Estimates from a network trained on simulations for known or invented materials (not calculations)

We ran ML-r²SCAN on the a-SiO2/a-HfO2 heterostructure with a ternary oxide interlayer of 75 cation% Tb and 25 cation% Pb (remark: a learned potential made the glass; this method failed a lab check; the HfO2 is largely crystalline) and found that its ΔVT is -0.566 V. We ran ML-r²SCAN on amorphous SiO2/HfO2 with an oxide layer of 75% Dy and 25% Lu (remark: a learned potential made the glass; this method failed a lab check; the HfO2 is largely crystalline) and found that its ΔVT is -0.346 V. We ran ML-r²SCAN on amorphous SiO2/HfO2 with an oxide layer of 50% Ag and 50% Mg (remark: a learned potential made the glass; this method failed a lab check; the HfO2 is largely crystalline) and found that its ΔVT is -0.789 V. When the a-SiO2/a-HfO2 heterostructure with a ternary oxide interlayer of 50 cation% Be and 50 cation% Ga is calculated with ML-r²SCAN (remark: a learned potential made the glass; this method failed a lab check; the HfO2 is largely crystalline), the ΔVT is 0.127 V. We ran ML-r²SCAN on amorphous SiO2/HfO2 with an oxide layer of 75% Be and 25% Tc (remark: a learned potential made the glass; this method failed a lab check; the HfO2 is largely crystalline) and found that its ΔVT is -0.003 V. We ran ML-r²SCAN on amorphous SiO2/HfO2 with an oxide layer of 75% Gd and 25% Te (remark: a learned potential made the glass; this method failed a lab check; the HfO2 is largely crystalline) and found that its ΔVT is -0.466 V. We ran ML-r²SCAN on a-SiO2/a-HfO2 (oxide layer: 50% Dy + 50% In, 3.6×10¹⁴ cations/cm²) (remark: a learned potential made the glass; this method failed a lab check; the HfO2 is largely crystalline) and found that its ΔVT is -0.249 V. We ran ML-r²SCAN on amorphous SiO2/HfO2 with an oxide layer of 50% Ba and 50% P (remark: a learned potential made the glass; this method failed a lab check; the HfO2 is largely crystalline) and found that its ΔVT is -0.846 V. When the a-SiO2/a-HfO2 heterostructure with a ternary oxide interlayer of 75 cation% Nb and 25 cation% Ti is calculated with ML-r²SCAN (remark: a learned potential made the glass; this method failed a lab check; the HfO2 is largely crystalline), the ΔVT is -0.199 V. We ran ML-r²SCAN on a-SiO2/a-HfO2 (Nb oxide layer) (remark: a learned potential made the glass; this method failed a lab check; the HfO2 is largely crystalline) and found that its ΔVT is -0.238 V. We ran ML-r²SCAN on the a-SiO2/a-HfO2 heterostructure with a ternary oxide interlayer of 50 cation% Ag and 50 cation% U (remark: a learned potential made the glass; this method failed a lab check; the HfO2 is largely crystalline) and found that its ΔVT is -0.497 V. When amorphous SiO2/HfO2 with an oxide layer of 75% Mo and 25% Hg is calculated with ML-r²SCAN (remark: a learned potential made the glass; this method failed a lab check; the HfO2 is largely crystalline), the ΔVT is -0.533 V. We ran ML-r²SCAN on a-SiO2/a-HfO2 (Ho oxide layer) (remark: a learned potential made the glass; this method failed a lab check; the HfO2 is largely crystalline) and found that its ΔVT is -0.340 V. We ran ML-r²SCAN on the a-SiO2/a-HfO2 heterostructure with a ternary oxide interlayer of 50 cation% Ti and 50 cation% U (remark: a learned potential made the glass; this method failed a lab check; the HfO2 is largely crystalline) and found that its ΔVT is -0.208 V. When the a-SiO2/a-HfO2 heterostructure with a ternary oxide interlayer of 75 cation% Rb and 25 cation% Pm is calculated with ML-r²SCAN (remark: a learned potential made the glass; this method failed a lab check; the HfO2 is largely crystalline), the ΔVT is -1.758 V. When a-SiO2/AlO_x/a-HfO2 (10.9×10¹⁴ Al atoms/cm² in the interlayer) is calculated with ML-r²SCAN (remark: a learned potential made the glass; this method failed a lab check; the HfO2 is largely crystalline), the ΔVT is 0.200 V.